Estimated by a model fitted to DFT

Within surrogate HSE06, the Te_C substitutional defect paired with Cl substituting for C at nearest-neighbour distance in 4H-SiC [P63mc] is found to have an energy released by the reaction Cl_C(0) + Te_C(0) → Cl_C–Te_C(0) of 0.48 eV. Substitutional aluminum on the silicon sublattice next to interstitial nitrogen in diamond cubic Si [Fd-3m] was studied in ML-estimated HSE06, where its charge-conserving binding energy for Al_Si(-1) + N_i(+1) → Al_Si–N_i(0) equals 1.15 eV. Within ML-HSE06, a pair made of a vanadium interstitial and a vacancy on the zirconium sublattice in m-zirconium oxide is found to have a binding energy E_b for (V_Zr–vanadiumᵢ)⁺¹ from V_Zr⁻² + vanadiumᵢ⁺³ (positive = bound) of 4.34 eV. The H interstitial paired with one N atom in place of a host O atom at nearest-neighbour distance in rutile TiO2 [P42/mnm] was studied in ML-estimated HSE06, where its binding energy (attraction positive) for N_O(+5) + H_i(+1) → N_O–H_i(+6) equals 0.15 eV. Mn in an interstitial position complexed with vanadium in an interstitial position in cubic GaSb was studied in ML-HSE06, where its E_b (E_F at the CBM, isolated defects minus complex) equals 0.68 eV. A defect pair of carbon on the phosphorus site and an interstitial vanadium atom in InP was studied in ML-estimated hybrid DFT (HSE06), where its association energy (positive if bound) for neutral defects equals 2.02 eV. Within ML-estimated HSE06, a complex of Ti replacing an Al atom and a Co_i interstitial in α-Al2O3 is found to have a fixed-charge binding energy (q = +2) of -0.18 eV. Within ML-predicted HSE06, the As_O-Hf_Y pair in cubic Y2O3 [Ia-3] is found to have a pair binding energy at total charge -1 of 0.7 eV.